Estimated by a model fitted to DFT

ML-predicted r²SCAN+rVV10 predicts that P4/mmm FePt(101) on Pm-3m ZrRh3(100) has a work of separation of 4.06 J/m².